Estimated by a model fitted to DFT

We ran ML-r2SCAN+rVV10 on fcc Cu(100) on cubic SrZrO<sub>3</sub>(100) (remark: this method failed a lab check: work of separation) and found that its ideal work of separation (W<sub>sep</sub>) is 1.39 J/m².

When tetragonal MnAl(001) on tetragonal LaOBr(001) is calculated with ML-r2SCAN+rVV10 (remark: this method failed a lab check: work of separation), the ideal work of separation (W<sub>sep</sub>) is 0.39 J/m².

When cubic RuAl(100) on rhombohedral NaInS<sub>2</sub>(10-11) is calculated with ML-r2SCAN+rVV10 (remark: this method failed a lab check: work of separation), the ideal work of separation (W<sub>sep</sub>) is 2.46 J/m².

When orthorhombic CdP<sub>2</sub>(010) on monoclinic ScNbO<sub>4</sub>(010) is calculated with ML-r2SCAN+rVV10, the ideal work of separation (W<sub>sep</sub>) is 0.55 J/m².

We ran ML-r2SCAN+rVV10 on hexagonal TaSi<sub>2</sub>(0001) on trigonal SrZn<sub>2</sub>P<sub>2</sub>(0001) (remark: this method failed a lab check: work of separation) and found that its ideal work of separation (W<sub>sep</sub>) is 1.65 J/m².

When TiO<sub>2</sub>(100) [P4<sub>2</sub>/mnm] on cubic CdF<sub>2</sub>(110) is calculated with ML-r2SCAN+rVV10, the ideal work of separation (W<sub>sep</sub>) is 1.05 J/m².

When stannite-type Cu<sub>2</sub>CdSnTe<sub>4</sub>(001) on chalcopyrite MgGeAs<sub>2</sub>(001) is calculated with ML-r2SCAN+rVV10, the ideal work of separation (W<sub>sep</sub>) is 0.94 J/m².

We ran ML-r2SCAN+rVV10 on hexagonal Nb<sub>2</sub>GaC(0001) on delafossite PtCoO<sub>2</sub>(01-12) and found that its ideal work of separation (W<sub>sep</sub>) is 4.24 J/m².

When hexagonal Ho(0001) on monoclinic NbTe<sub>2</sub>(20-1) is calculated with ML-r2SCAN+rVV10, the ideal work of separation (W<sub>sep</sub>) is 2.08 J/m².

We ran ML-r2SCAN+rVV10 on cubic RuGe(100) on tetragonal KAlF<sub>4</sub>(001) and found that its ideal work of separation (W<sub>sep</sub>) is 0.31 J/m².

When B2 YbIn(111) on monoclinic Ga<sub>4</sub>GeO<sub>8</sub>(20-1) is calculated with ML-r2SCAN+rVV10 (remark: this method failed a lab check: work of separation), the ideal work of separation (W<sub>sep</sub>) is 1.41 J/m².

We ran ML-r2SCAN+rVV10 on α-V<sub>3</sub>S(110) on tetragonal YSi<sub>2</sub>(101) and found that its ideal work of separation (W<sub>sep</sub>) is 2.41 J/m².

When CsCl-type HoRh(110) on rhombohedral BaGeF<sub>6</sub>(10-10) is calculated with ML-r2SCAN+rVV10 (remark: this method failed a lab check: work of separation), the ideal work of separation (W<sub>sep</sub>) is 1.24 J/m².

We ran ML-r2SCAN+rVV10 on F-43m AlP(110) on R-3m NaYS2(10-11) and found that its ideal work of separation (W<sub>sep</sub>) is 0.78 J/m².

We ran ML-r2SCAN+rVV10 on I4/mmm NbPd3(001) on P63/mmc TlInS2(10-12) (remark: this method failed a lab check: work of separation) and found that its ideal work of separation (W<sub>sep</sub>) is 2.4 J/m².

We ran ML-r2SCAN+rVV10 on body-centered tetragonal Pa(101) on Cu3Au-type VIr<sub>3</sub>(111) and found that its ideal work of separation (W<sub>sep</sub>) is 5.28 J/m².

When cubic LaRh<sub>2</sub>(111) on hexagonal MoS<sub>2</sub>(0001) is calculated with ML-r2SCAN+rVV10 (remark: this method failed a lab check: work of separation), the ideal work of separation (W<sub>sep</sub>) is 1.51 J/m².

We ran ML-r2SCAN+rVV10 on Imm2 Cu2SnTe3(121) on Cmcm BaPd(010) and found that its ideal work of separation (W<sub>sep</sub>) is 1.56 J/m².

When C49 ZrSi<sub>2</sub>(001) on chalcopyrite AgGaTe<sub>2</sub>(110) is calculated with ML-r2SCAN+rVV10 (remark: this method failed a lab check: work of separation), the ideal work of separation (W<sub>sep</sub>) is 1.14 J/m².

When cubic Cu<sub>3</sub>NbS<sub>4</sub>(110) on orthorhombic perovskite NaMgF<sub>3</sub>(001) is calculated with ML-r2SCAN+rVV10, the ideal work of separation (W<sub>sep</sub>) is 0.66 J/m².

When tetragonal CoPt(101) on cubic CdS(110) is calculated with ML-r2SCAN+rVV10 (remark: this method failed a lab check: work of separation), the ideal work of separation (W<sub>sep</sub>) is 1.3 J/m².

When B2 PrCd(100) on hexagonal AlB<sub>2</sub>(10-12) is calculated with ML-r2SCAN+rVV10, the ideal work of separation (W<sub>sep</sub>) is 3.09 J/m².

We ran ML-r2SCAN+rVV10 on TaN(10-10) [P-6m2] on orthorhombic V<sub>2</sub>B<sub>3</sub>(111) and found that its ideal work of separation (W<sub>sep</sub>) is 2.45 J/m².

We ran ML-r2SCAN+rVV10 on TiSi<sub>2</sub>(010) [Fddd] on trigonal Ge<sub>2</sub>As<sub>2</sub>Te<sub>5</sub>(0001) (remark: this method failed a lab check: work of separation) and found that its ideal work of separation (W<sub>sep</sub>) is 0.98 J/m².

When P63/mmc LiNbO2(0001) on Cmce LaOS(110) is calculated with ML-r2SCAN+rVV10, the ideal work of separation (W<sub>sep</sub>) is 1.26 J/m².

When the TiN(001)–HfSi(210) interface is calculated with ML-r2SCAN+rVV10 (remark: this method has passed no lab check, and failed one on pairs that react), the separation work is 1.73 J/m².

When P63/mmc Nb4AlC3(0001) on R-3m Ba3P2O8(01-15) is calculated with ML-r2SCAN+rVV10 (remark: this method failed a lab check: work of separation), the ideal work of separation (W<sub>sep</sub>) is 1.15 J/m².

When rhombohedral PtTe(0001) on monoclinic As<sub>2</sub>Te<sub>3</sub>(100) is calculated with ML-r2SCAN+rVV10 (remark: this method failed a lab check: work of separation), the ideal work of separation (W<sub>sep</sub>) is 0.28 J/m².

When monoclinic Pd<sub>7</sub>Se<sub>2</sub>(100) on orthorhombic Ag<sub>3</sub>Sn(100) is calculated with ML-r2SCAN+rVV10, the ideal work of separation (W<sub>sep</sub>) is 2.23 J/m².

When I-43d Th3Sb4(110) on P-4m2 Si3Ge(112) [diamond structure (110)] is calculated with ML-r2SCAN+rVV10, the ideal work of separation (W<sub>sep</sub>) is 1.73 J/m².

When hexagonal TiSe(10-10) on B1 MgO(100) is calculated with ML-r2SCAN+rVV10 (remark: this method failed a lab check: work of separation), the ideal work of separation (W<sub>sep</sub>) is 0.31 J/m².

When orthorhombic RuB<sub>2</sub>(110) on tetragonal CoSn<sub>2</sub>(100) is calculated with ML-r2SCAN+rVV10, the ideal work of separation (W<sub>sep</sub>) is 1.81 J/m².